A fitted model's guesses for possibly hypothetical materials

formula; theory; remark; result
Mg0.6875Hg0.3125Se/Ga0.1875In0.8125As interface, coherently strained to (110)-oriented InAs; ML-HSE06 + spin-orbit coupling; this method failed a lab check; conduction-band offset (In0.8125Ga0.1875As minus Hg0.3125Mg0.6875Se) -0.56 eV
Si0.34375Ge0.5625Sn0.09375/Cd0.625Mg0.375S0.6875Se0.3125 interface, coherently strained to (110)-oriented Si0.5Ge0.5; ML-HSE06 + spin-orbit coupling; this method failed a lab check; conduction-band offset (Cd0.625Mg0.375S0.6875Se0.3125 minus Si0.34375Ge0.5625Sn0.09375) -0.13 eV
CdS0.3125Se0.6875/Al0.5625Ga0.4375Sb on InAs(001); ML-HSE06 + spin-orbit coupling; this method failed a lab check; conduction-band offset (Al0.5625Ga0.4375Sb minus CdS0.3125Se0.6875) 1.17 eV
Ge0.96875Si0.03125/Sn0.0625Ge0.9375 interface, coherently strained to (001)-oriented Si0.25Ge0.75; ML-HSE06 + spin-orbit coupling; this method failed a lab check; conduction-band offset (Ge0.9375Sn0.0625 minus Si0.03125Ge0.96875) -0.07 eV
In0.6875Al0.3125As0.1875P0.8125/Ge0.9375Si0.0625 interface, coherently strained to (001)-oriented InP; ML-HSE06 + spin-orbit coupling; this method failed a lab check; conduction-band offset (Si0.0625Ge0.9375 minus In0.6875Al0.3125As0.1875P0.8125) -0.45 eV
Ga0.3125Al0.6875P/AlSb0.375P0.625 interface, coherently strained to (110)-oriented GaAs; ML-HSE06 + spin-orbit coupling; this method failed a lab check; conduction-band offset (AlP0.625Sb0.375 minus Al0.6875Ga0.3125P) -0.07 eV
Ge/AlAs0.75Sb0.25 on InP(001); ML-HSE06 + spin-orbit coupling; this method failed a lab check; conduction-band offset (AlAs0.75Sb0.25 minus Ge) 0.41 eV
GaSb0.3125As0.6875/GaSb0.75As0.25 interface, coherently strained to (001)-oriented InAs; ML-HSE06 + spin-orbit coupling; this method failed a lab check; conduction-band offset (GaAs0.25Sb0.75 minus GaAs0.6875Sb0.3125) 0.30 eV